{"compound": "O4SbY", "space_group": "I41/a", "method": "ML-DFT-HSE06", "estimated electronic band gap [eV]": 4.47}
{"compound": "BaCuErSe3", "space_group": "Cmcm", "method": "ML-DFT-HSE06", "remark": "4f levels left out", "estimated electronic band gap [eV]": 1.78}
{"compound": "CuPbF6", "space_group": "P-1", "method": "ML-DFT-HSE06", "estimated electronic band gap [eV]": 3.08}
{"compound": "DyN2STa", "space_group": "P3m1", "method": "ML-DFT-HSE06", "remark": "4f levels left out", "estimated electronic band gap [eV]": 1.70}
{"compound": "Ba5Ir6O18", "space_group": "I4/m", "method": "ML-DFT-HSE06", "estimated electronic band gap [eV]": 0.06}
{"compound": "AuCe4LiO", "space_group": "P4mm", "method": "ML-DFT-HSE06", "estimated electronic band gap [eV]": 0.00}
{"compound": "RbRu2O6", "space_group": "Fd-3m", "method": "ML-DFT-HSE06", "estimated electronic band gap [eV]": 0.00}
{"compound": "Si3Sr3Y2", "space_group": "P21/c", "method": "ML-DFT-HSE06", "estimated electronic band gap [eV]": 0.22}
{"compound": "EuY2Te4", "space_group": "P2/m", "method": "ML-DFT-HSE06", "estimated electronic band gap [eV]": 0.84}
{"compound": "Cs2GdS4Y", "space_group": "P-3m1", "method": "ML-G0W0 with spin-orbit coupling", "estimated electronic band gap [eV]": 3.73}
{"compound": "Sr2Zr2TlZnTe6", "space_group": "P21/m", "method": "ML-DFT-HSE06", "estimated electronic band gap [eV]": 0.00}
{"compound": "Co5CuNi9Pt4", "space_group": "Cm", "method": "ML-DFT-HSE06", "estimated electronic band gap [eV]": 0.00}